nickel cadmium rhenium oxide Ni₂Cd₃Re₃O₁₆ (Cm) by ML-r²SCAN+U => energy offset ΔE to the next same-spin valence band 0.424 eV
Nb₂PtSeS₄O (Fdd2) by ML-r²SCAN+rVV10 => smallest principal Drude plasma energy ħω_p 0.31 eV
Sr₂SiMo₉S₃₀ (P1̄) by ML-r²SCAN with spin–orbit coupling => spin-splitting coefficient αCB 0.0000 eV Å
ScW₃Ga₄ intermetallic (Pmm2) by ML-r²SCAN => DOS at EF 0.358 per eV per atom
Al₂InB₂Pd₁₀ (Cm) by ML-r²SCAN (remark: probably metallic, and in good metals electrons carry most of the heat) => glass limit of κ_lat 0.89 W m⁻¹ K⁻¹
vanadium calcium germanide V₅CaGe₂ (P4̄m2) by ML-r²SCAN => product of resistivity and electron mean free path along the least favourable axis 34.7 ×10⁻¹⁶ Ω m²
silver tantalum telluride Ag₃TaTe₄ (P4̄3m) by ML-r²SCAN+rVV10 and r²SCAN => max. longitudinal piezo coefficient d 6.4 pC/N
K₃POS₃ (Fddd), T = 300 K by ML-r²SCAN => heat capacity at constant volume (Cv) 1.42 MJ/(m³ K)